Surrogate-model predictions for real and hypothetical materials

* GeSe in P3̄m1, no. 164, neutral Ge vacancy (VGe), Ge-rich: ML-r²SCAN+rVV10 defect formation energy 0.30 eV
* LiLaCd₂ in Pm3̄m, no. 221: ML-r²SCAN plasma frequency 4.00 eV
* CaBeGe2O6 in P4/nbm: ML-r²SCAN+rVV10 shear modulus 63 GPa
* Y3SbAs4Se12 in Pnn2, (010) surface: ML-r²SCAN+D4 ionization potential 5.62 eV
* Al₂Zn₂Cd₂In₈Se₁₉ in R3m, no. 160: ML-r²SCAN hole mass 1.38 m_e
* Immm Ti3B4(001) on Pmc21 AlGaN2(100) [wurtzite (11-20)], fit 2: ML-r²SCAN+rVV10 (remark: this method failed a lab check) work of separation 2.90 J/m²
* single-layer antimonene on a Pb(100) electrode: ML-r²SCAN+rVV10 with HSE06 band edges (remark: this method failed a lab check) electron barrier 0.68 eV
* La₂Ru₅Si₄ in Fmmm, no. 69: ML-r²SCAN shear modulus 72 GPa
* Mg₂YVO₆ in P2₁/c, no. 14: ML-r²SCAN (remark: without LO-TO splitting) top optical phonon 771 cm⁻¹
* GdRu₄In₄Sb₂ in I4̄2m, no. 121: ML-r²SCAN shear modulus 60 GPa
* ZrPt6Ga in P4/mmm: ML-r²SCAN predicted band gap 0.00 eV
* S₀.₄₆Ge₀.₄₂Ga₀.₁₂ glass: ML-r²SCAN+D3 (remark: a learned potential made the glass) predicted gap without tail states 1.57 eV
* Ca₃GdTe₄ (011̄5) surface in R3̄m, no. 166: ML-r²SCAN work function 2.85 eV
* CoSn in P6/mmm, neutral Sn vacancy, Sn-rich: ML-r²SCAN defect formation energy 2.03 eV
* Mg2ZnO3 in Cmc21, Li on Zn's site: ML-HSE (remark: further charges may be stable) transition level above valence band (0/-1) 0.93 eV
* half-Heusler LiZnP(110)/cubic CsPbCl₃(110) junction: ML-r²SCAN+rVV10 (remark: this method failed a lab check) work of separation 0.56 J/m²